These calculated values have been blurred a little, so none is exact

rhombohedral aluminum oxide (space group #167), ruthenium diffusing interstitially, corundum, q=+1, unpaired electrons: 1; approximate r2SCAN; migration barrier (within the (0 0 1) plane) 3.33 eV